Values estimated by a neural network for possibly hypothetical materials.

[ML-r2SCAN with HSE06's shift] a-B2O3–SiO2–TeO2 (61.3 mol% B2O3, 29 mol% SiO2, 9.7 mol% TeO2) (remark: a learned potential made the glass; this method failed a lab check): estimated Eg (Tauc) = 5.84 eV
[ML-r2SCAN with HSE06's shift] amorphous Fe54Ti26Zr20 oxide (remark: a learned potential made the glass; this method failed a lab check): estimated Eg (Tauc) = 4.02 eV
[ML-r2SCAN with HSE06's shift] a-Al8Si37Sb48Te7 (at.%) (remark: a learned potential made the glass; this method failed a lab check): estimated Eg (Tauc) = 0.51 eV
[ML-r2SCAN with HSE06's shift] a-(SnO2)0.658(P2O5)0.208(Al2O3)0.134 (remark: a learned potential made the glass; this method failed a lab check): estimated Eg (Tauc) = 3.60 eV
[ML-r2SCAN with HSE06's shift] a-In5Ge44Se51 (at.%) (remark: a learned potential made the glass; this method failed a lab check): estimated Eg (Tauc) = 0.81 eV
[ML-r2SCAN with HSE06's shift] a-(HfO2)0.795(B2O3)0.205 (remark: a learned potential made the glass; this method failed a lab check): estimated Eg (Tauc) = 5.73 eV
[ML-r2SCAN with HSE06's shift] amorphous Al45Pb55 (remark: a learned potential made the glass; this method failed a lab check): estimated Eg (Tauc) = 1.26 eV
[ML-r2SCAN with HSE06's shift] a-Al2O3–B2O3–La2O3 (77 mol% Al2O3, 17 mol% B2O3, 6 mol% La2O3) (remark: a learned potential made the glass; this method failed a lab check): estimated Eg (Tauc) = 6.45 eV
[ML-r2SCAN with HSE06's shift] a-Ge22Te55S23 (at.%) (remark: a learned potential made the glass; this method failed a lab check): estimated Eg (Tauc) = 0.79 eV
[ML-r2SCAN with HSE06's shift] amorphous S87Zr13 oxynitride with 12% N (remark: a learned potential made the glass; this method failed a lab check): estimated Eg (Tauc) = 4.65 eV
[ML-r2SCAN with HSE06's shift] amorphous Sb32Ga22Te46 (remark: a learned potential made the glass; this method failed a lab check): estimated Eg (Tauc) = 0.60 eV
[ML-r2SCAN with HSE06's shift] amorphous Ni63Si37 oxide (remark: a learned potential made the glass; this method failed a lab check): estimated Eg (Tauc) = 4.60 eV